Machine-learning estimates, not calculations

surrogate r2SCAN+rVV10 run on P4/mmm FePd(001) on P42/nmc Nb4O5(100) finished: work of interfacial separation = 3.92 J/m2
surrogate r2SCAN+rVV10 run on Nb2Se(001) deposited on MgAl2Se4(0001) (remark: this method failed a lab check: work of separation) finished: work of interfacial separation = 0.36 J/m2
surrogate r2SCAN+rVV10 run on PtSe2(0001) deposited on K2Se3(110) (remark: this method failed a lab check: work of separation) finished: work of interfacial separation = 0.33 J/m2
surrogate r2SCAN+rVV10 run on NbRh3(110) deposited on Yb(100) finished: work of interfacial separation = 3.52 J/m2